# Predictions of a model fitted to DFT for real and hypothetical materials

| Compound | Space group | System | Theory | Remark | Result |
|---|---|---|---|---|---|
| monoclinic yttrium aluminum tungsten oxide Y11AlW12O48 | Cm | - | ML-r²SCAN+U+rVV10 | - | ΔEf -2.91 eV/atom |
| orthorhombic Au3Ca2La10Te5 | Cmcm | - | ML-HSE06 | - | estimated Eg 0.00 eV |
| Na2ZnSiO4 | Pc | - | an ML model of an optimally tuned hybrid with spin-orbit coupling | - | estimated Eg 7.09 eV |
| Zr3P | I-4 | (100) surface | ML-r²SCAN | - | surface energy σ 1.95 J/m² |
| interface between Ir(111) and β-YF3-structured YF3(010) | - | - | ML-r²SCAN+rVV10 | this method failed a lab check | reversible work per unit area to separate the interface into two free surfaces 0.44 J/m² |
| amorphous Al54Sn36Ti10 oxide | - | - | ML-r²SCAN+rVV10 | a learned potential made the glass | gravimetric density 4.77 g/cm^3 |
| amorphous Ta76Ge24 | - | - | ML-r²SCAN | a learned potential made the glass; the modulus is about 15% above a fully relaxed glass's | Young's modulus 158 GPa |
| cubic NbO12P3Ti | Pm-3m | at 300 kelvin | ML-r²SCAN | - | κ_lat without phonon-isotope scattering 2.23 W m-1 K-1 |
| tetragonal cesium mercury telluride Cs16Hg5Te8 | P4/mmm | (100) face | ML-r²SCAN+rVV10 | - | surface energy σ 0.26 J/m² |
| orthorhombic GeTe | Pnma | (001) face, from the bulk band edges | ML-HSE06 | - | IP 4.52 eV |
| interface between Ag(001) and anti-CdI2-structured Ta2C(0001) | - | - | ML-r²SCAN+rVV10 | this method failed a lab check | reversible work per unit area to separate the interface into two free surfaces 3.27 J/m² |
| hexagonal Ni2P | - | - | ML-r²SCAN | - | estimated Eg 0.00 eV |